These calculated values have been blurred a little, so none is exact.

Turning to a bilayer with SnS on top of PbBi2Te4 (remark: this method failed a lab check: barrier for holes), the approximate r²SCAN+rVV10 with HSE06 band edges valence band offset E_v(PbBi2Te4) − E_v(SnS) amounts to -0.93 eV.
The approximate r²SCAN+rVV10 with HSE06 band edges functional places the valence band offset E_v(MoSeTe) − E_v(PtSeTe) for a bilayer with PtSeTe on top of MoSeTe (remark: this method failed a lab check: barrier for holes) at about -0.76 eV.
Here the valence band offset E_v(PtSTe) − E_v(PbBi2Te4) for a bilayer with PbBi2Te4 on top of PtSTe (remark: unreliable, as it has next to no gap; this method failed a lab check: barrier for holes) is given by approximate r²SCAN+rVV10 with HSE06 band edges as 0.7 eV.
The valence band offset E_v(InSe) − E_v(BiI3) that approximate r²SCAN+rVV10 with HSE06 band edges assigns to a bilayer with BiI3 on top of InSe (remark: this method failed a lab check: barrier for holes) is 0.57 eV.
